Surrogate-model predictions

We ran ML-HSE06 on a defect pair of a Hf-site vacancy and a Cu interstitial in monoclinic hafnium dioxide (P2₁/c) and found that its complex binding energy (isolated defects minus complex) for neutral defects is 6.87 eV.

When a defect pair of a Ga-site vacancy and the N self-interstitial in α-gallium(III) nitride is calculated with surrogate HSE06, the complex binding energy (isolated defects minus complex) for neutral defects is 4.8 eV.

We ran ML-estimated HSE06 on a defect pair of O substituting for N and a vanadium interstitial in hexagonal boron nitride and found that its complex binding energy (isolated defects minus complex) for neutral defects is 2.02 eV.

We ran ML-estimated HSE06 on Na on Al's site next to a vacancy of Al in α-Al2O3 (R-3c) and found that its complex binding energy (isolated defects minus complex) for Na_Al⁻² + V_Al⁻² ⇌ (Na_Al-V_Al)⁻⁴ is -0.58 eV.

When a defect pair of La substituting for Zr and a Hf-site vacancy in HZO (HfZrO₄) (Pc) (an ordered alloy) is calculated with ML-HSE06, the complex binding energy (isolated defects minus complex) for La_Zr⁺¹ + V_Hf⁰ ⇌ (La_Zr-V_Hf)⁺¹ is 1.62 eV.

When a defect pair of Co substituting for C and Sb substituting for Si in 4H-silicon carbide is calculated with ML-estimated HSE06, the complex binding energy (isolated defects minus complex) for neutral defects is 2.27 eV.

We ran ML-predicted HSE06 on a defect pair of the C self-interstitial and a F interstitial in diamond (carbon) and found that its complex binding energy (isolated defects minus complex) for Cᵢ⁺¹ + Fᵢ⁻¹ + h⁺ ⇌ (Cᵢ-Fᵢ)⁺¹ is 3.06 eV.

We ran ML-predicted HSE06 on a defect pair of K substituting for Ga and Se substituting for As in zinc-blende gallium(III) arsenide (F4̄3m) and found that its complex binding energy (isolated defects minus complex) for K_Ga⁰ + Se_As⁺¹ ⇌ (K_Ga-Se_As)⁺¹ is 0.63 eV.